# ML estimates for possibly hypothetical materials (not first-principles results)

Q: What does ML-DFT-r2SCAN give for orthorhombic Nb5Ru4B [Cmcm, #63]?
A: The estimated band gap E_g is 0.00 eV.

Q: What does ML-r2SCAN+D3 give for amorphous Ge33Sb17Se28S22 (remark: a learned potential made the glass)?
A: The estimated E_gap (excl. tail states) is 1.43 eV.

Q: What does ML-DFT-r2SCAN give for orthorhombic InGeF5 [Immm, #71]?
A: The average electron effective mass is 0.70 m_e.

Q: What does ML-DFT-r2SCAN give for orthorhombic MoRe3Fe4 [Pmm2, #25]?
A: The ΔH_f is 0.14 eV atom⁻¹.

Task: estimate the ML-DFT-HSE06 result for a-Mg0.42Si0.26Al0.18Ta0.14O1.56 (remark: a learned potential made the glass).
Answer: estimated E_g including tail states 5.28 eV

Q: What does ML-r2SCAN with HSE06 band edges give for GaN (0001) covered by Ta5B6 (remark: this method failed a lab check)?
A: The n-type SBH is 1.22 eV.

Task: estimate the ML-r2SCAN+rVV10 result for the (101) face of orthorhombic TlKCl4 [Pbcn, #60].
Answer: surface energy per unit area 0.20 J m⁻²

Q: What does ML-DFT-r2SCAN give for cubic FeZr31N32 [Pm-3m, #221]?
A: The modulus of rigidity (G) is 161 GPa.

Q: What does ML-r2SCAN+U give for the (02-21) surface of FeIn2AlO6 [R3]?
A: The IP is 6.05 eV.

Task: estimate the ML-r2SCAN+rVV10 with HSE06 band edges result for Ir(001) on LaPO4(001) (monazite structure).
Answer: n-type SBH 3.94 eV

Task: estimate the ML model of a dielectric-dependent hybrid+SOC result for the junction between K0.5Ag0.5SbO3 and LaAl0.75Lu0.25O3, (001) orientation, at the in-plane lattice constant of YInO3 (remark: this method failed a lab check).
Answer: conduction-band edge of the second layer above that of the first layer 3.95 eV

Task: estimate the ML-DFT-r2SCAN result for the (20-1) face of monoclinic Cs2Sn2O5 [C2/m, #12].
Answer: IP 4.23 eV

Q: What does ML-r2SCAN+rVV10 with HSE06 band edges give for a hexagonal Zr5Si3 (10-10) contact on orthorhombic SiSe2 (010), coincidence cell 2 (remark: this method failed a lab check)?
A: The n-type SBH is 1.14 eV.

Q: What does ML-r2SCAN+rVV10 give for hexagonal Sr6Ca4Ag3Sb7 [P-62m, #189]?
A: The free-carrier plasma frequency is 0.43 eV.

Task: estimate the ML-DFT-HSE06 result for a V_{O} center in orthorhombic Sn2(CO2)O2 [Aea2, #41] (remark: further charges may be stable).
Answer: (+1/0) defect level above the top of the valence band 1.17 eV

Task: estimate the ML-DFT-r2SCAN result for a neutral V_{In} center in cubic TiNiRhIn [F-43m, #216] (In-rich regime).
Answer: formation energy 2.17 eV